All results below come from a machine-learned surrogate that estimates what the named method would give; none is a calculation or measurement. Some random noise has been added.

The surrogate r2SCAN result for the minimum segregation energy (interface minus semiconductor interior, at the most favourable site) of the Zn-on-Si substitution located at the Si(110)/In boundary (remark: an idealized interface) is -1.55 eV.
For reference, the surrogate r2SCAN interfacial dopant segregation energy for an extra O atom between lattice sites placed at the Pb-on-Si(111) interface (remark: an idealized interface) is 0.17 eV.
For reference, the surrogate r2SCAN interface segregation energy (referenced to the dopant inside the semiconductor, negative if the best interface site attracts it) for the Hf5Si3/Si(111) interface with the P_Si substitutional defect (remark: an idealized interface) is -1.5 eV.
Property: best-site segregation energy; system: Au3Cu on Si(001) with Mg at a site normally held by Si at the interface (remark: an idealized interface); surrogate r2SCAN value: -2.2 eV.
[surrogate r2SCAN] The interface segregation energy (lowest-energy interface site minus semiconductor bulk site) for a single Mg atom replacing Si where ZrGe2 (C49) meets Si(001) (remark: an idealized interface) is about -2.30 eV.
Evaluating the segregation energy (dopant energy at the best interface site minus that inside the semiconductor) for the N-on-Si substitution at the buried interface of Pt7Cu (relaxed from COD 9017665)-covered Si(110) (remark: an idealized interface) with surrogate r2SCAN gives about -3.27 eV.
Note on an extra S atom between lattice sites at the buried interface of ErBi-covered Si(111) (remark: an idealized interface): interface segregation energy (referenced to the dopant inside the semiconductor, negative if the best interface site attracts it) with surrogate r2SCAN is about -3.64 eV.
Using surrogate r2SCAN, we find that the segregation energy per atom (most stable interface position minus a position inside the semiconductor) for an interface between Nb (bcc) and Ge(111) containing an interstitial Fe atom (remark: an idealized interface) is -3.12 eV.
Density functional theory with surrogate r2SCAN puts the segregation energy (dopant energy at the best interface site minus that inside the semiconductor) for Mg at a site normally held by Si at the Si(110) face beneath a layer of ZrMo2 (relaxed from COD 1522745) (remark: an idealized interface) at -3.2 eV.
Density functional theory with surrogate r2SCAN puts the dopant segregation energy (positive if the dopant prefers the semiconductor interior to every interface site) for S occupying one Si site at the interface of amorphous Ta0.8B0.2O2.3 on Si3Ge(001) (remark: an idealized interface; a learned potential made the glass) at -1.8 eV.
The table lists the surrogate r2SCAN bulk-to-interface transfer energy (dopant energy at the best interface site minus that in the semiconductor) for Al at an interstitial site in the interfacial region of Yb/Si(001) (remark: an idealized interface) as -3.1 eV.
Modelling interstitial Co at the ZrW2 (relaxed from COD 1540828)/Si(110) interface (remark: an idealized interface) with surrogate r2SCAN, one finds that the best-site segregation energy (interface minus semiconductor interior) is about -2.4 eV.
The surrogate r2SCAN number for the bulk-to-interface segregation energy of a single Pd interstitial at the junction of NiP3 (relaxed from COD 1526484) and Si(110) (remark: an idealized interface) is -1.59 eV.
In the surrogate r2SCAN description of one Nb atom in an interstitial position at the boundary between Ge(110) and a film of HfGe (remark: an idealized interface), the solute segregation energy (energy with the dopant at its preferred interface site less that with it in the semiconductor) is -2.9 eV.
